According to ML-r²SCAN+rVV10 on a learned potential's paths, Ta vacancy migration in Ta8Ag7NaO24 [Pm, No. 6] (ion charge: 2, path: the easiest) has a migration barrier E_m of 2.97 eV. According to ML-r²SCAN on a learned potential's paths, Ni_i migration in Ni3GeO [Pnc2, No. 30] (ion charge: 2, path: the easiest) has a migration barrier E_m of 0.58 eV.